These calculated values have been blurred a little, so none is exact

approximate r2SCAN gives the Pd interstitial in charge state +2 in BN (zinc-blende, unpaired electrons: 2) (remark: If the spin changes on the way, to 0 unpaired electrons, the barrier in r2SCAN could be as low as 2.29 eV; In HSE06 the form with 0 unpaired electrons is 0.10 eV lower, and its own barrier is 2.36 eV) a migration barrier (in all three dimensions) of 2.47 eV.
approximate HSE06 predicts that O occupying one P site paired with an empty Ga lattice site at nearest-neighbour distance in zinc-blende GaP [F-43m] (remark: v_Ga can rearrange into a lower defect) has a binding energy (positive if they attract) (O_P(+1) + v_Ga(-2) → O_P–v_Ga(-1)) of 1.78 eV.
approximate r2SCAN gives diffusing Mn interstitials with charge +2 in SiC (3C, unpaired electrons: 5) a kinetic barrier to long-range diffusion (in all three dimensions) of 2.71 eV.
approximate HSE06 predicts that one Fe atom in place of a host Ga atom paired with Sc on the Ga sublattice at nearest-neighbour distance in wurtzite GaN [P63mc] has a pair binding energy for a Fermi level at the valence band's top of -0.2 eV.